{"formula": "NpRh2F8", "sg": "C2/m", "xc": "ML-r2SCAN+rVV10", "hole effective mass [mₑ]": 8.5}
{"formula": "Ba4Sb2O", "sg": "No. 139", "xc": "ML-r2SCANh", "remark": "without LO-TO splitting", "highest-frequency Γ mode without LO–TO splitting [1/cm]": 236}